| Compound | Space group | Method | Result |
|---|---|---|---|
| Sc6Fe16Au7Ge | R3m | ML-r2SCAN, quasi-harmonic to first order | average linear CTE at room temperature (r2SCAN) 11 10⁻⁶/K |
| LaMn₂Ge₂ | I4/mmm, #139 | ML-r2SCAN meta-GGA | direction-averaged coefficient of linear thermal expansion (CLTE) at room temperature 13 10⁻⁶/K |
| Hf₃ThInHgN₂ | P6₃mc, #186 | ML-r2SCAN meta-GGA | direction-averaged coefficient of linear thermal expansion (CLTE) at room temperature 8 10⁻⁶/K |
| La₂AlB₂₀Ru₂W | I-4m2, #119 | ML-r2SCAN, quasi-harmonic to first order | average linear CTE at room temperature (r2SCAN) 5 10⁻⁶/K |
| Rh2Au | Pnma | ML-r2SCAN, quasi-harmonic to first order | average linear CTE at room temperature (r2SCAN) 11 10⁻⁶/K |
| FeNi₉Sb₂ | P4/mmm, #123 | ML-r2SCAN, quasi-harmonic to first order | average linear CTE at room temperature (r2SCAN) 12 10⁻⁶/K |
| Pb₂TiO₆ | P-31m, #162 | ML-r2SCAN, quasi-harmonic to first order | average linear CTE at room temperature (r2SCAN) 7 10⁻⁶/K |
| HfTiBe2S3O3 | P3 | ML-r2SCAN, quasi-harmonic to first order | average linear CTE at room temperature (r2SCAN) 7 10⁻⁶/K |